Estimated by a model fitted to DFT

1. 3C-SiC [F-43m], carbon-site nitrogen adjacent to a chlorine interstitial defect: ML-hybrid DFT (HSE06) complex binding energy for N_{C} (q = +1) + Cl_{i} (q = -1) → (N_{C}–Cl_{i}) (q = 0) (energy cost of separating the pair) 1.12 eV
2. cubic CeO2, oxygen-site chlorine adjacent to oxygen-site selenium: estimated hybrid DFT (HSE06) (remark: shallow levels aren't counted) (7+/5+) CTL above the VBM 0.64 eV
3. GaAs, gallium-site tin adjacent to a chlorine interstitial defect: estimated hybrid DFT (HSE06) complex binding energy for Fermi level in the middle of the gap (energy cost of separating the pair) 0.36 eV
4. β-Si3N4 [P63/m], silicon-site phosphorus adjacent to a lithium interstitial defect: surrogate hybrid DFT (HSE06) (remark: shallow levels aren't counted) (2+/0) CTL below the CBM 2.95 eV
5. zinc-blende InP [F-43m], S on P's site next to Sr on In's site: ML-estimated hybrid DFT (HSE06) complex binding energy for Fermi level in the middle of the gap (energy cost of separating the pair) 0.65 eV
6. rutile GeO2 [P42/mnm], Br_{i} diffusion, q = +3: ML-estimated DFT (r2SCAN) migration barrier 1.38 eV
7. bixbyite Y2O3, oxygen-site carbon adjacent to oxygen-site fluorine: ML-estimated hybrid DFT (HSE06) complex binding energy for C_{O} (q = -2) + F_{O} (q = -1) → (C_{O}–F_{O}) (q = -3) (energy cost of separating the pair) -0.08 eV
8. InGaZnO4 [P2/m], Ti on Ga's site next to Zn on Ga's site, an ordered alloy: surrogate hybrid DFT (HSE06) complex binding energy for Ti_{Ga} (q = +1) + Zn_{Ga} (q = -1) → (Ti_{Ga}–Zn_{Ga}) (q = 0) (energy cost of separating the pair) 0.5 eV
9. GaN, gallium-site strontium adjacent to a lithium interstitial defect: ML-estimated hybrid DFT (HSE06) complex binding energy for Sr_{Ga} (q = 0) + Li_{i} (q = +1) → (Sr_{Ga}–Li_{i}) (q = +1) (energy cost of separating the pair) 0.36 eV
10. corundum (Al2O3), aluminum-site magnesium adjacent to aluminum-site rhenium: ML-hybrid DFT (HSE06) complex binding energy for Mg_{Al} (q = -1) + Re_{Al} (q = +1) → (Mg_{Al}–Re_{Al}) (q = 0) (energy cost of separating the pair) 0.54 eV
11. 2H-WSe2, tungsten-site zirconium adjacent to a potassium interstitial defect: estimated hybrid DFT (HSE06) (remark: shallow levels aren't counted) (0/-) CTL above the VBM 0.18 eV
12. A-La2O3, lanthanum-site beryllium adjacent to lanthanum-site carbon: estimated hybrid DFT (HSE06) complex binding energy for Be_{La} (q = -1) + C_{La} (q = -3) → (Be_{La}–C_{La}) (q = -4) (energy cost of separating the pair) 0.39 eV
13. MgO, P_{i} diffusion, q = +5: ML-DFT (r2SCAN) migration barrier 3.23 eV
14. cubic CaF2, calcium-site sodium adjacent to a cobalt interstitial defect: estimated hybrid DFT (HSE06) (remark: shallow levels aren't counted) (-/2-) CTL above the VBM 8.84 eV
15. β-Ga2O3 [C2/m], oxygen-site carbon adjacent to gallium-site rhenium: ML-predicted hybrid DFT (HSE06) complex binding energy for neutral pair from neutral constituents (energy cost of separating the pair) 1.66 eV
16. zircon-type HfSiO4 [I41/amd], Au_{i} diffusion, q = +2: ML-estimated DFT (r2SCAN) migration barrier 0.51 eV
17. ZnO, zinc-site carbon adjacent to a zinc vacancy: estimated hybrid DFT (HSE06) complex binding energy for neutral pair from neutral constituents (energy cost of separating the pair) 5.43 eV
18. diamond cubic Si [Fd-3m], In on Si's site next to interstitial Mn: estimated hybrid DFT (HSE06) complex binding energy for Fermi level in the middle of the gap (energy cost of separating the pair) 0.98 eV
19. cubic diamond (C), substitutional oxygen impurity adjacent to a lithium interstitial defect: ML-estimated hybrid DFT (HSE06) complex binding energy for O_{C} (q = -1) + Li_{i} (q = +1) → (O_{C}–Li_{i}) (q = 0) (energy cost of separating the pair) 4.07 eV
20. alpha-SnO, tin-site magnesium adjacent to an oxygen vacancy: ML-predicted hybrid DFT (HSE06) complex binding energy for neutral pair from neutral constituents (energy cost of separating the pair) 0.72 eV
21. orthorhombic NiSi [Pnma], diffusion of silicon-site platinum via silicon vacancies: ML-DFT (r2SCAN) migration barrier 1.9 eV
22. bixbyite In2O3, indium-site magnesium adjacent to oxygen-site tellurium: ML-predicted hybrid DFT (HSE06) (remark: shallow levels aren't counted) (5+/3+) CTL above the VBM 0.98 eV
23. ZrN [Fm-3m], Y migration by the vacancy mechanism, rock-salt, on N's site, paired with a vacancy of N: estimated DFT (r2SCAN) migration barrier 3.68 eV
24. zinc-blende ZnS [F-43m], Br_{i} diffusion, q = +3: surrogate DFT (r2SCAN) migration barrier 1.11 eV